Surrogate-model predictions

Calculations on Ca on Al's site next to Cu on Al's site in rhombohedral LaAlO3 (R-3c) with surrogate hybrid DFT (HSE06) yield a binding energy of the complex for Ca_Al[+] + Cu_Al[2+] ⇌ (Ca_Al-Cu_Al)[3+] (energy released on pairing) of 0.19 eV. Calculations on Nb at the Hf position neighboring Nb at the Hf position (Nb_Hf–Nb_Hf) in monoclinic hafnia (P21/c) with ML-predicted hybrid DFT (HSE06) yield a binding energy of the complex for Nb_Hf[-] + Nb_Hf[-] ⇌ (Nb_Hf-Nb_Hf)[2-] (energy released on pairing) of -0.09 eV. Calculations on Se at the S position neighboring interstitial Cu (Se_S–Cu_i) in 2H-tungsten disulphide (P63/mmc) with ML-estimated hybrid DFT (HSE06) yield a binding energy of the complex for E_F = E_v + E_g/2 (energy released on pairing) of 0 eV. With estimated hybrid DFT (HSE06), we obtain for Sc at the Ga position neighboring Te at the N position (Sc_Ga–Te_N) in wurtzite gallium(III) nitride a binding energy of the complex for neutral defects (energy released on pairing) of 0.1 eV. With ML-hybrid DFT (HSE06), we obtain for Ga on Zr's site next to I on O's site in monoclinic ZrO2 (P21/c) a binding energy of the complex for Ga_Zr[+] + I_O[3+] ⇌ (Ga_Zr-I_O)[4+] (energy released on pairing) of 2.17 eV. With ML-predicted hybrid DFT (HSE06), we obtain for S at the O position neighboring interstitial N (S_O–N_i) in α-quartz silicon dioxide a binding energy of the complex for S_O[+] + N_i[2+] ⇌ (S_O-N_i)[3+] (energy released on pairing) of 0.4 eV. Calculations on B on Ce's site next to Ta on Ce's site in ceria (CeO2) (Fm-3m) with ML-estimated hybrid DFT (HSE06) yield a binding energy of the complex for B_Ce[2+] + Ta_Ce[+] ⇌ (B_Ce-Ta_Ce)[3+] (energy released on pairing) of 0.44 eV. With estimated hybrid DFT (HSE06), we obtain for Al at the Ga position neighboring Mo at the Ga position (Al_Ga–Mo_Ga) in monoclinic gallium(III) oxide a binding energy of the complex for Al_Ga[0] + Mo_Ga[3+] ⇌ (Al_Ga-Mo_Ga)[3+] (energy released on pairing) of -0.08 eV. Calculations on Ga at the Al position neighboring N at the O position (Ga_Al–N_O) in sapphire (aluminum oxide) with surrogate hybrid DFT (HSE06) yield a binding energy of the complex for neutral defects (energy released on pairing) of 0.15 eV. With ML-hybrid DFT (HSE06), we obtain for O at the N position neighboring interstitial Fe (O_N–Fe_i) in wurtzite aluminum nitride a binding energy of the complex for O_N[+] + Fe_i[2+] ⇌ (O_N-Fe_i)[3+] (energy released on pairing) of -1.48 eV. With ML-hybrid DFT (HSE06), we obtain for Li at the Si position neighboring Sr at the Si position (Li_Si–Sr_Si) in beta-silicon nitride a binding energy of the complex for Li_Si[3-] + Sr_Si[2-] ⇌ (Li_Si-Sr_Si)[5-] (energy released on pairing) of -2.02 eV. With surrogate hybrid DFT (HSE06), we obtain for C at the B position neighboring W at the B position (C_B–W_B) in boron nitride (BN) (F-43m) a binding energy of the complex for neutral defects (energy released on pairing) of 1.83 eV. Calculations on Hf at the In position neighboring La at the Zn position (Hf_In–La_Zn) in IGZO (InGaZnO4) (P2/m) (ordered arrangement of the alloy atoms) with ML-estimated hybrid DFT (HSE06) yield a binding energy of the complex for Hf_In[+] + La_Zn[+] ⇌ (Hf_In-La_Zn)[2+] (energy released on pairing) of -0.08 eV. With ML-estimated hybrid DFT (HSE06), we obtain for Ge at the Ti position neighboring interstitial N (Ge_Ti–N_i) in anatase titania (I41/amd) a binding energy of the complex for n-type limit, E_F = E_c (energy released on pairing) of 0.12 eV. With surrogate hybrid DFT (HSE06), we obtain for an As-on-B antisite neighboring interstitial Mn (As_B–Mn_i) in zinc-blende boron arsenide a binding energy of the complex for As_B[+] + Mn_i[+] ⇌ (As_B-Mn_i)[2+] (energy released on pairing) of -0.05 eV. Calculations on As at the C position neighboring a C self-interstitial (As_C–C_i) in 4H-silicon carbide with estimated hybrid DFT (HSE06) yield a binding energy of the complex for As_C[+] + C_i[0] ⇌ (As_C-C_i)[+] (energy released on pairing) of 0.08 eV. Calculations on Mg on Zn's site next to Nb on Zn's site in zinc-blende ZnSe (F-43m) with ML-estimated hybrid DFT (HSE06) yield a binding energy of the complex for Mg_Zn[0] + Nb_Zn[+] ⇌ (Mg_Zn-Nb_Zn)[+] (energy released on pairing) of 0.1 eV. Calculations on S at the P position neighboring Sn at the Ga position (S_P–Sn_Ga) in zinc-blende gallium(III) phosphide with ML-estimated hybrid DFT (HSE06) yield a binding energy of the complex for S_P[+] + Sn_Ga[+] + 2 e⁻ ⇌ (S_P-Sn_Ga)[0] (energy released on pairing) of 0.32 eV. With ML-hybrid DFT (HSE06), we obtain for a vacancy of Hf next to interstitial Mn in HfZrO4 (Pc) (an ordered alloy) a binding energy of the complex for V_Hf[4-] + Mn_i[-] ⇌ (V_Hf-Mn_i)[5-] (energy released on pairing) of 0.44 eV. Calculations on Hf at the In position neighboring a P vacancy (Hf_In–V_P) in cubic indium(III) phosphide (F-43m) with surrogate hybrid DFT (HSE06) yield a binding energy of the complex for Hf_In[+] + V_P[+] ⇌ (Hf_In-V_P)[2+] (energy released on pairing) of -0.26 eV. Calculations on Hf on Mg's site next to a vacancy of Mg in MgO (Fm-3m) with estimated hybrid DFT (HSE06) yield a binding energy of the complex for Hf_Mg[0] + V_Mg[2-] ⇌ (Hf_Mg-V_Mg)[2-] (energy released on pairing) of 0.45 eV. With surrogate hybrid DFT (HSE06), we obtain for Be at the In position neighboring Zr at the Ga position (Be_In–Zr_Ga) in CuAu-type In0.5Ga0.5As (ordered arrangement of the alloy atoms) a binding energy of the complex for Be_In[-] + Zr_Ga[+] ⇌ (Be_In-Zr_Ga)[0] (energy released on pairing) of 0.35 eV. Calculations on Zr at the Hf position neighboring a Si vacancy (Zr_Hf–V_Si) in hafnon (hafnium orthosilicate) with estimated hybrid DFT (HSE06) yield a binding energy of the complex for Zr_Hf[0] + V_Si[-] ⇌ (Zr_Hf-V_Si)[-] (energy released on pairing) of 0.38 eV. With ML-estimated hybrid DFT (HSE06), we obtain for interstitial C neighboring interstitial K (C_i–K_i) in zinc-blende aluminum arsenide a binding energy of the complex for neutral defects (energy released on pairing) of 1.52 eV. With ML-hybrid DFT (HSE06), we obtain for Fe at the Mo position neighboring Ti at the Mo position (Fe_Mo–Ti_Mo) in molybdenite (molybdenum disulphide) (P63/mmc) a binding energy of the complex for Fe_Mo[0] + Ti_Mo[0] ⇌ (Fe_Mo-Ti_Mo)[0] (energy released on pairing) of -0.02 eV. Calculations on C on O's site next to interstitial Cu in rutile SnO2 (P42/mnm) with ML-estimated hybrid DFT (HSE06) yield a binding energy of the complex for neutral defects (energy released on pairing) of 2.03 eV. With ML-hybrid DFT (HSE06), we obtain for Y at the Zn position neighboring interstitial F (Y_Zn–F_i) in wurtzite zinc(II) oxide (P63mc) a binding energy of the complex for neutral defects (energy released on pairing) of 2.97 eV. With ML-predicted hybrid DFT (HSE06), we obtain for N on O's site next to a vacancy of Be in wurtzite BeO (P63mc) a binding energy of the complex for N_O[0] + V_Be[-] ⇌ (N_O-V_Be)[-] (energy released on pairing) of 1.93 eV. Calculations on B on a lattice site neighboring interstitial Cu (B_Ge–Cu_i) in diamond-cubic germanium (Fd-3m) with ML-predicted hybrid DFT (HSE06) yield a binding energy of the complex for B_Ge[-] + Cu_i[+] ⇌ (B_Ge-Cu_i)[0] (energy released on pairing) of 0.39 eV. Calculations on Ta on Ca's site next to interstitial H in CaF2 (Fm-3m) with ML-predicted hybrid DFT (HSE06) yield a binding energy of the complex for Ta_Ca[0] + H_i[-] ⇌ (Ta_Ca-H_i)[-] (energy released on pairing) of 0.84 eV. With estimated hybrid DFT (HSE06), we obtain for Ni on Ga's site next to Sn on Ga's site in zinc-blende GaSb (F-43m) a binding energy of the complex for p-type limit, E_F = E_v (energy released on pairing) of 0.18 eV. Calculations on B at the Si position neighboring interstitial Li (B_Si–Li_i) in zinc-blende Si0.5Ge0.5 (ordered arrangement of the alloy atoms) with ML-hybrid DFT (HSE06) yield a binding energy of the complex for neutral defects (energy released on pairing) of 1.46 eV.